Machine-learning estimates for real and hypothetical materials (not calculations):

With ML-DFT (r2SCAN), we obtain for the TiAlSe3(10-1) surface (P21/m, monoclinic) a specific surface energy of 0.18 J/m^2.
Calculations on CuYN2 (P4/nmm, tetragonal) with ML-DFT (r2SCAN) yield a modulus of elasticity in shear of 87 GPa.
Calculations on the RhGdTe(21-30) surface (P63mc, hexagonal) with ML-DFT (r2SCAN) yield a N adsorption energy (r2SCAN) of -0.38 eV.
With ML-DFT (r2SCAN), we obtain for the Rh2CrTi2(211) surface (P4/mbm, tetragonal) a WF of 4.09 eV.
With ML-r2SCAN+U, we obtain for Co2CeF8 (C2/m, monoclinic) an estimated VBM–CBM gap of 0.59 eV.
With ML-hybrid DFT (HSE06), we obtain for the PrP5O14(11-1) surface (P21/c, monoclinic) (from the bulk band edges) (remark: 4f levels left out) a VBM depth below vacuum of 9.78 eV.
With ML-r2SCAN+rVV10 with HSE06 band edges, we obtain for a F dopant on a Te site in CuYBaTe3 (Fmmm, orthorhombic) (optimal growth conditions for forming the defect) (remark: further charges may be stable) a formation energy for EF in the middle of the band gap of 1.86 eV.
Calculations on the HfRh3/c-BN (110) metal-semiconductor junction with ML-DFT (r2SCAN) yield an areal energy density of the interface of 3.55 J/m^2.
Calculations on Sr0.5Pb0.5HfO3/strontium hafnate, coherently strained to (001)-oriented K0.5Ag0.5NbO3 with an ML model of a dielectric-dependent hybrid + SOC (remark: this method failed a lab check) yield a ΔEv (Sr0.5Pb0.5HfO3 relative to SrHfO3) of 1.24 eV.
With ML-hybrid DFT (HSE06), we obtain for SiAl2Te4 (P4/nbm, tetragonal) an estimated VBM–CBM gap of 1.28 eV.
Calculations on the Pd_Al–Al_Pd double antisite in AlPd2 (Pnma, orthorhombic) (charge: 0) with ML-DFT (r2SCAN) yield a formation energy of a close antisite pair of 1.89 eV.
Calculations on Cu3In8Al3Ba2O23 (R-3, rhombohedral) with ML-hybrid DFT (HSE06) yield an estimated VBM–CBM gap of 2.37 eV.
With ML-DFT (r2SCAN), we obtain for amorphous SiO2/HfO2 with an oxide layer of Rb, at 3.6×10¹⁴ cations/cm² (remark: a learned potential made the glass; this method failed a lab check; the HfO2 is largely crystalline) a threshold voltage shift of -2.192 V.
With ML-DFT (r2SCAN), we obtain for the Ga3LaCaO7(112) surface (Cmm2, orthorhombic) a H adsorption energy (r2SCAN) of -0.32 eV.
With ML-r2SCAN+rVV10 with HSE06 band edges, we obtain for monolayer α-In2Se3 (octahedral In down) on Sb(01-12) (remark: this method failed a lab check) a ΦBn of -0.41 eV.
Calculations on the SiC2N4(111) surface (P-4n2, tetragonal) (from the bulk band edges) with ML-hybrid DFT (HSE06) yield a VBM depth below vacuum of 7.64 eV.
Calculations on the LaBa2Se3(0001) surface (P-3m1, trigonal) with ML-r2SCAN+rVV10 yield a specific surface energy of 0.94 J/m^2.
With ML-DFT (r2SCAN), we obtain for Ni3Zr on amorphous HfO2 with 4.5 O/nm² between them (remark: a learned potential made the glass) a rigid work of separation of 3.65 J/m^2.
Calculations on largely disordered BaZr on amorphous HfSiO4 with ML-DFT (r2SCAN) (remark: a learned potential made the glass) yield a rigid work of separation of 2.82 J/m^2.
With ML-DFT (r2SCAN), we obtain for the cobalt monoantimonide/SiGe (001) metal-semiconductor junction an areal energy density of the interface of 0.81 J/m^2.
With ML-HSE06 + SOC, we obtain for AlGaN (Al content 56.25%)/InAlN (In content 18.75%), coherently strained to (10−10)-oriented In0.25Ga0.75N (remark: this method failed a lab check) a ΔEc (In0.1875Al0.8125N relative to Al0.5625Ga0.4375N) of -0.18 eV.
With ML-DFT (r2SCAN), we obtain for amorphous Fe43B40Zr17 (remark: a learned potential made the glass) a ρ of 6.66 g/cm3.
With ML-r2SCAN+rVV10, we obtain for the tin (101)/platinum diselenide monolayer contact an unrelaxed W_sep of 0.48 J/m^2.
Calculations on Pb in the Ag matrix (T = 850 K) with ML-DFT (r2SCAN) yield a free energy of grain boundary segregation of -0.28 eV.